Surrogate-model predictions

beta-trisilicon tetranitride, missing Si atom next to Be at an interstitial site by ML-hybrid DFT (HSE06) (remark: shallow levels aren't counted) => transition level ε(3−/4−) measured down from the CBM 0.17 eV
zinc-blende gallium(III) antimonide (F4̄3m), Al-for-Ga substitution next to a missing Ga atom by estimated hybrid DFT (HSE06) (remark: shallow levels aren't counted) => transition level ε(2−/3−) measured down from the CBM 0.32 eV
fluorite calcium difluoride, C-for-F substitution next to an O-for-F substitution by estimated hybrid DFT (HSE06) (remark: shallow levels aren't counted) => transition level ε(−/2−) measured down from the CBM 3.28 eV
β-Ga2O3 (C2/m), Fe on Ga's site next to Ti on Ga's site by ML-predicted hybrid DFT (HSE06) (remark: shallow levels aren't counted) => transition level ε(2+/+) measured down from the CBM 3.83 eV
diamond cubic elemental silicon, Fe at an interstitial site next to Fe at an interstitial site by ML-predicted hybrid DFT (HSE06) (remark: shallow levels aren't counted) => transition level ε(2+/+) measured down from the CBM 0.75 eV
hexagonal gallium(III) nitride, Li-for-Ga substitution next to a N self-interstitial by surrogate hybrid DFT (HSE06) (remark: shallow levels aren't counted) => transition level ε(0/−) measured down from the CBM 1.62 eV
romarchite (stannous oxide), Cu-for-Sn substitution next to a Li-for-Sn substitution by ML-hybrid DFT (HSE06) (remark: shallow levels aren't counted) => transition level ε(−/2−) measured down from the CBM 0.09 eV
polar orthorhombic hafnium dioxide (Pca2₁), F-for-O substitution next to Cr at an interstitial site by estimated hybrid DFT (HSE06) (remark: shallow levels aren't counted) => transition level ε(4−/5−) measured down from the CBM 0.03 eV
hafnium orthosilicate (I4₁/amd), Ge-for-Hf substitution next to a Ti-for-Hf substitution by estimated hybrid DFT (HSE06) (remark: shallow levels aren't counted) => transition level ε(−/3−) measured down from the CBM 2.15 eV
bixbyite indium sesquioxide (Ia3̄), Mo-for-In substitution next to Fe at an interstitial site by ML-estimated hybrid DFT (HSE06) (remark: shallow levels aren't counted) => transition level ε(2+/+) measured down from the CBM 0.36 eV
α-quartz silicon dioxide (P3₂21), Mg-for-Si substitution next to an O self-interstitial by ML-predicted hybrid DFT (HSE06) (remark: shallow levels aren't counted) => transition level ε(0/−) measured down from the CBM 5.12 eV
monoclinic ZrO2 (P21/c), N on O's site next to S on O's site by ML-estimated hybrid DFT (HSE06) (remark: shallow levels aren't counted) => transition level ε(7+/5+) measured down from the CBM 4.24 eV
cuprite (dicopper oxide), F-for-O substitution next to a Na-for-Cu substitution by ML-predicted hybrid DFT (HSE06) (remark: shallow levels aren't counted) => transition level ε(+/0) measured down from the CBM 1.13 eV
4H-carborundum, Ti-for-Si substitution next to Na at an interstitial site by surrogate hybrid DFT (HSE06) (remark: shallow levels aren't counted) => transition level ε(+/0) measured down from the CBM 0.7 eV
HfZrO4 (Pc), interstitial Cu next to interstitial H, an ordered alloy by estimated hybrid DFT (HSE06) (remark: shallow levels aren't counted) => transition level ε(0/2−) measured down from the CBM 0.69 eV
wurtzite zinc(II) oxide (P6₃mc), Sc-for-Zn substitution next to H at an interstitial site by surrogate hybrid DFT (HSE06) (remark: shallow levels aren't counted) => transition level ε(2+/0) measured down from the CBM 0.03 eV
CuAu-I ordered InGaAs2 (P-4m2), Lu on In's site next to interstitial Co, an ordered alloy by surrogate hybrid DFT (HSE06) (remark: shallow levels aren't counted) => transition level ε(2+/+) measured down from the CBM 0.58 eV
rhombohedral perovskite lanthanum aluminum oxide, Nb-for-La substitution next to a Si-for-Al substitution by ML-estimated hybrid DFT (HSE06) (remark: shallow levels aren't counted) => transition level ε(0/−) measured down from the CBM 0.04 eV
zinc-blende gallium(III) phosphide, Mn-for-Ga substitution next to Li at an interstitial site by ML-predicted hybrid DFT (HSE06) (remark: shallow levels aren't counted) => transition level ε(0/−) measured down from the CBM 0.52 eV
wurtzite beryllia, C-for-O substitution next to Li at an interstitial site by estimated hybrid DFT (HSE06) (remark: shallow levels aren't counted) => transition level ε(5+/4+) measured down from the CBM 9.28 eV